ML estimates for materials that may not exist.

Q: What does ML-DFT (r2SCAN) give for Zn₂PdRhSr [I4̄m2]?
A: The lowest plasmon is 10 eV.

Task: estimate the ML-DFT (r2SCAN) result for Nb6RhTe2 [P-62m].
Answer: lowest plasmon 20 eV